# Output of a DFT surrogate for known or invented materials (not calculations)

When Cu2Mn3Se4 [Pna21] (carriers: both) is calculated with ML-HSE06 with spin-orbit coupling where it matters, averaged at 300 K, over all directions, the average effective mass of holes with the HSE06 hybrid functional is 1.28 m₀.
We ran ML-r2SCAN+rVV10 on CaCl2H14N6P8S4 [P-1] and found that its hole effective mass is 7.5 m₀.
We ran ML-r²SCAN on C9Li4N18Na8Sr3 [Cc] and found that its hole effective mass is 5.8 m₀.
We ran ML-r2SCAN+rVV10 on BaClSeTl [R-3m] and found that its hole effective mass is 1.78 m₀.
We ran ML-r2SCAN+rVV10 on C14H12CuN2O8Se2 [P-1] and found that its hole effective mass is 14.2 m₀.
When S4Se3Ti2Zn3 [P-3] is calculated with ML-r²SCAN, the hole effective mass is 0.57 m₀.
When BaGe3S4 [Pm] is calculated with ML-r2SCAN+rVV10, the hole effective mass is 0.71 m₀.
We ran ML-r2SCAN+rVV10 on Sb2As3H20C25N5 [C2221] and found that its hole effective mass is 4.0 m₀.
When sodium vanadium trioxide (NaVO3) [Pba2] is calculated with ML-r²SCAN, the hole effective mass is 6.2 m₀.
We ran ML-r²SCAN on Ca7CdMg4O24W4 [P-1] and found that its hole effective mass is 5.5 m₀.
When CuI6U [C2] is calculated with ML-r2SCAN+U+rVV10, the hole effective mass is 3.13 m₀.
We ran ML-r²SCAN on BN3Zn3 [R3c] and found that its hole effective mass is 1.10 m₀.
We ran ML-r²SCAN on C2Na2Ni [P-3m1] and found that its hole effective mass is 0.73 m₀.
We ran ML-r²SCAN on thallous tetrafluoroborate (TlBF4) [Pmn21] and found that its hole effective mass is 3.6 m₀.
We ran ML-r2SCAN+rVV10 on Ba2InTe5Y [Cmc21] and found that its hole effective mass is 0.73 m₀.
We ran ML-r²SCAN on Fe4FrK3Se8 [C2/c] and found that its hole effective mass is 2.11 m₀.
When Ba2CoNi9O30Sb7 [P-1] is calculated with ML-r2SCAN+U, the hole effective mass is 9.7 m₀.
When BaBiF5 [C2/c] is calculated with ML-r²SCAN, the hole effective mass is 2.46 m₀.
We ran ML-r2SCAN+rVV10 on Sn7H12SiNO3S [P-1] and found that its hole effective mass is 1.58 m₀.
We ran ML-r2SCAN+rVV10 on Na2UO2S2 [C2/m] and found that its hole effective mass is 2.87 m₀.
When Li12O20Os3Ti4 [C2] is calculated with ML-r²SCAN, the hole effective mass is 7.5 m₀.
We ran ML-r2SCAN+rVV10 on O3Rb4Te3Th2 [P21/c] and found that its hole effective mass is 1.53 m₀.
We ran ML-r²SCAN on Cl4H2Ra [Fddd] and found that its hole effective mass is 2.98 m₀.
We ran ML-r2SCAN+rVV10 on C4H5O3F3 [P-1] and found that its hole effective mass is 10.8 m₀.
We ran ML-r²SCAN on HKMoO4 [C2/m] and found that its hole effective mass is 12.6 m₀.
When F7TaTi [C2221] is calculated with ML-r2SCAN+U, the hole effective mass is 9.3 m₀.
When Br8Fe2FrRb [P31c] is calculated with ML-r2SCAN+U+rVV10, the hole effective mass is 5.1 m₀.
We ran ML-r²SCAN on BaLaO5Ta [P21/c] and found that its hole effective mass is 5.0 m₀.
When Li4O5Se [C2/c] is calculated with ML-r²SCAN, the hole effective mass is 4.4 m₀.
When Y2Mn5Al2Co2O16 [P212121] is calculated with ML-r2SCAN+U, the hole effective mass is 6.3 m₀.
When PbSn3(SO4)4F8 [P1] is calculated with ML-r2SCAN+rVV10, the hole effective mass is 10.5 m₀.
When BaH4O2Y2 [I4/mmm] is calculated with ML-r2SCAN, averaged at 300 K, over all directions, the average hole effective mass is 0.48 m₀.